Neural-network predictions for possibly hypothetical materials (not calculations).

* Cu6GaSb (P4/mmm): ML-r²SCAN longitudinal sound velocity 4.57 km s⁻¹
* SrAl2P2 (P6_3/mmc), 300 K: ML-r²SCAN median MFP of heat-carrying phonons 50 nm